According to ML-DFT-r2SCAN, LiCa5Se6 [C2/m, No. 12] has an interband ε2 (3 eV) of 0.365.
At the ML-DFT-r2SCAN level, Ba8Sr3LaAg12 [P4/mmm] shows an interband ε2 (3 eV) of 8.0.
According to ML-DFT-r2SCAN, Sr4NiSn8Ir6Pd [P-4m2] has an interband ε2 (3 eV) of 7.73.
According to ML-DFT-r2SCAN, Nb2NiIn3 [Cmcm] has an interband ε2 (3 eV) of 16.1.
At the ML-DFT-r2SCAN level, Co5Sc5Hf2Ca3 [Cmcm, No. 63] shows an interband ε2 (3 eV) of 12.9.
According to ML-DFT-r2SCAN, Ir6NbTi5 [Immm, No. 71] has an interband ε2 (3 eV) of 25.4.
At the ML-DFT-r2SCAN level, Ag3Ga2Sc3 [Pmmm, No. 47] shows an interband ε2 (3 eV) of 10.4.
At the ML-DFT-r2SCAN level, Sn3La5As [P63/mcm, No. 193] shows an interband ε2 (3 eV) of 11.3.
At the ML-r2SCAN+rVV10 level, Y4Hf3SbP5S2 [Amm2] shows an interband ε2 (3 eV) of 10.3.
According to ML-r2SCAN+rVV10, Bi3ScSb2P2 [P2/m, No. 10] has an interband ε2 (3 eV) of 18.5.
At the ML-DFT-r2SCAN level, Ga2Ni4TmLa [P-6m2, No. 187] shows an interband ε2 (3 eV) of 9.4.
At the ML-r2SCAN+rVV10 level, NiTeF2 [P2/c, No. 13] shows an interband ε2 (3 eV) of 1.41.
According to ML-DFT-r2SCAN, In4Ba3 [Immm, No. 71] has an interband ε2 (3 eV) of 10.4.
According to ML-DFT-r2SCAN, SiAlPd2 [P4/mmm, No. 123] has an interband ε2 (3 eV) of 11.1.
At the ML-DFT-r2SCAN level, Sn2Pd4MgY [P-3, No. 147] shows an interband ε2 (3 eV) of 9.4.
At the ML-r2SCAN+rVV10 level, ZnFeLaP [P4/nmm, No. 129] shows an interband ε2 (3 eV) of 9.6.
At the ML-DFT-r2SCAN level, AgYLaCa3 [P4/mmm, No. 123] shows an interband ε2 (3 eV) of 4.39.
According to ML-DFT-r2SCAN, YNi2Ga [P63/mmc] has an interband ε2 (3 eV) of 8.5.
According to ML-DFT-r2SCAN, AuRh8B5 [P4212, No. 90] has an interband ε2 (3 eV) of 12.7.
At the ML-DFT-r2SCAN level, BiMn5 [Cmmm, No. 65] shows an interband ε2 (3 eV) of 13.7.
At the ML-r2SCAN+rVV10 level, AgBa2Sb2 [C2/m, No. 12] shows an interband ε2 (3 eV) of 11.5.
According to ML-DFT-r2SCAN, MoNi4Pt4 [P1] has an interband ε2 (3 eV) of 17.6.
At the ML-DFT-r2SCAN level, AlScMg14 [Amm2, No. 38] shows an interband ε2 (3 eV) of 4.99.
According to ML-DFT-r2SCAN, LaAu6Si3 [P63/m] has an interband ε2 (3 eV) of 13.3.